Task: estimate the ML-r2SCAN+rVV10 with HSE06 band edges result for F on S's site in Ge4Se3S (space group P-1) (in the growth that favours it most) (remark: further charges may be stable).
Answer: defect formation energy at mid-gap 1.35 eV

Task: estimate the ML-r2SCAN with HSE06 band edges result for the point defect O_P in rhombohedral SnCu4P10 (space group R3m, No. 160) (at the defect's most favorable μ limit) (remark: further charges may be stable).
Answer: defect formation energy at mid-gap 1.81 eV

Task: estimate the ML model of the study of a defect (r2SCAN, against HSE06's band edges) result for B on C's site in La4O4C3 (space group Amm2) (remark: further charges may be stable).
Answer: defect formation energy at mid-gap under the most favorable growth conditions 1.23 eV

Q: What does ML-r2SCAN with HSE06 band edges give for the point defect Li_Mg in orthorhombic HgMg2O3 (space group Fdd2, No. 43) (at the defect's most favorable μ limit) (remark: further charges may be stable)?
A: The defect formation energy at mid-gap is 1.05 eV.

Task: estimate the ML model of the study of a defect (r2SCAN, against HSE06's band edges, with one trapped carrier's self-interaction removed) result for the point defect Ni_i in orthorhombic strontium hafnate (space group Pnma, No. 62) (remark: further charges may be stable).
Answer: defect formation energy at mid-gap under the most favorable growth conditions 2.98 eV

Q: What does ML-r2SCAN with HSE06 band edges give for the point defect V_O in monoclinic lithium orthoniobate (Li3NbO4) (space group C2/c, No. 15) (at the defect's most favorable μ limit) (remark: further charges may be stable)?
A: The defect formation energy at mid-gap is -0.20 eV.

Task: estimate the ML-r2SCAN with HSE06 band edges result for the point defect Ti_Nb in triclinic Nb3Bi7O18 (space group P1, No. 1) (at the defect's most favorable μ limit) (remark: further charges may be stable).
Answer: defect formation energy at mid-gap -0.47 eV

Task: estimate the ML-r2SCAN with HSE06 band edges result for the point defect N_P in trigonal AlGeP (space group P3m1, No. 156) (at the defect's most favorable μ limit) (remark: further charges may be stable).
Answer: defect formation energy at mid-gap 1.70 eV

Q: What does ML-r2SCAN with HSE06 band edges give for the point defect V_Ca in orthorhombic Ta2Ca2S7 (space group Imma, No. 74) (at the defect's most favorable μ limit) (remark: further charges may be stable)?
A: The defect formation energy at mid-gap is 1.19 eV.

Task: estimate the ML-r2SCAN with HSE06 band edges result for Sm incorporated on the Pt sublattice in triclinic PtZr₇O₁₆ (space group #1) (in the growth that favours it most) (remark: further charges may be stable).
Answer: defect formation energy at mid-gap 1.34 eV

Q: What does an ML model of the study of a defect (r2SCAN+rVV10, against HSE06's band edges) give for the point defect H_i in fergusonite praseodymium niobate (remark: further charges may be stable)?
A: The defect formation energy at mid-gap under the most favorable growth conditions is 0.68 eV.

Q: What does ML-r2SCAN with HSE06 band edges give for the point defect Bi_Ge in orthorhombic germanium oxide (GeO2) (space group Pbcn, No. 60) (at the defect's most favorable μ limit) (remark: further charges may be stable)?
A: The defect formation energy at mid-gap is 3.77 eV.

Q: What does ML-r2SCAN with HSE06 band edges give for Se on Cd's site in Ag4CdSi2Se7 (space group Pm) (in the growth that favours it most) (remark: further charges may be stable)?
A: The defect formation energy at mid-gap is 0.76 eV.

Q: What does ML-r2SCAN+rVV10 with HSE06 band edges give for V vacancy in VSe5 (space group P-1) (in the growth that favours it most) (remark: further charges may be stable)?
A: The defect formation energy at mid-gap is 1.23 eV.

Q: What does an ML model of the study of a defect (r2SCAN, against HSE06's band edges) give for the point defect Mg_Al in monoclinic Al4CaSrO8 (space group P2/m, No. 10) (remark: further charges may be stable)?
A: The defect formation energy at mid-gap under the most favorable growth conditions is 0.71 eV.

Q: What does ML-r2SCAN with HSE06 band edges give for the point defect Al_Zr in orthorhombic zirconium oxide (ZrO2) (space group Pbca, No. 61) (at the defect's most favorable μ limit) (remark: further charges may be stable)?
A: The defect formation energy at mid-gap is 1.36 eV.

Task: estimate the ML model of the study of a defect (r2SCAN, against HSE06's band edges) result for the point defect Sc_Hf in trigonal Hf2CN4 (space group P-3m1, No. 164) (remark: further charges may be stable).
Answer: defect formation energy at mid-gap under the most favorable growth conditions 0.69 eV

Task: estimate the ML-r2SCAN with HSE06 band edges result for the point defect P_S in gudmundite (FeSbS) (at the defect's most favorable μ limit) (remark: further charges may be stable).
Answer: defect formation energy at mid-gap 0.36 eV

Task: estimate the ML-r2SCAN with HSE06 band edges result for La on Au's site in Au2Si2O7 (space group P1) (in the growth that favours it most) (remark: further charges may be stable).
Answer: defect formation energy at mid-gap 2.11 eV

Q: What does ML-r2SCAN with HSE06 band edges give for the point defect N_As in tetragonal DyAs2 (space group P43212, No. 96) (at the defect's most favorable μ limit) (remark: further charges may be stable)?
A: The defect formation energy at mid-gap is 2.51 eV.

Q: What does ML-r2SCAN with HSE06 band edges give for the point defect V_S in trigonal Zn2SrBaS2Se2 (space group P3m1, No. 156) (at the defect's most favorable μ limit) (remark: further charges may be stable)?
A: The defect formation energy at mid-gap is 1.16 eV.

Task: estimate the ML model of the study of a defect (r2SCAN, against HSE06's band edges) result for the point defect H_i in tetragonal germanium(IV) sulfide (GeS2) (space group I-42d, No. 122) (remark: further charges may be stable).
Answer: defect formation energy at mid-gap under the most favorable growth conditions 1.37 eV

Task: estimate the ML-r2SCAN with HSE06 band edges result for the point defect C_As in monoclinic Be2Si2As3P (space group C2, No. 5) (at the defect's most favorable μ limit) (remark: further charges may be stable).
Answer: defect formation energy at mid-gap 1.58 eV

Q: What does ML-r2SCAN with HSE06 band edges give for the point defect O_i in orthorhombic MgAs2O6 (space group Pbcn, No. 60) (at the defect's most favorable μ limit) (remark: further charges may be stable)?
A: The defect formation energy at mid-gap is 4.55 eV.